Estimates, from a fitted model

Columns: ML-estimated indentation hardness [HV]; ML-estimated average atomic volume [Å³]
hafnium dinitride (HfN2): 2632 9.93
As10Ca9In4: 329 25.4
Ni7Sb3: 437 13.82
As2Y [Pnma]: 526 21.7
MoNbVW: 515 15.69
CrGa4Tb: 426 17.53
SiW3: 1624 14.74
AsBeKO4: 423 13.60
CoNiPt [Fm-3m]: 183 12.56
Ba7Co39: 275 15.41
AlCrLa: 399 21.9
Zr0.35Ta0.65B2: 2445 9.22
Lu0.97Rh0.03: 100 29.0
ClIn4NaO11Sr2: 479 14.17
HfNb2: 297 19.53
CeFe2Si2: 806 16.06